Values estimated by a neural network for real and hypothetical materials

single-layer WSi2N4/TaN(110) interface / ML-r²SCAN+rVV10 with HSE06 band edges (remark: this method failed a lab check) / electron barrier: 0.46 eV
RbI(100) [Fm-3m]/InGaP2(100) [P-4m2] [zincblende (110)] interface, lattice match 3 / ML-r²SCAN+rVV10 with HSE06 band edges / valence offset (film less substrate): -1.47 eV
melt-quenched amorphous Ge0.51Al0.37Y0.12Ox / ML-r2SCAN (remark: a learned potential made the glass) / predicted gap with tail states: 3.79 eV
LiRhO2(0001) [R-3m]/Bi2Se3(0001) [R-3m] / ML-r²SCAN+rVV10 (remark: this method failed a lab check) / work of separation: 0.49 J/m²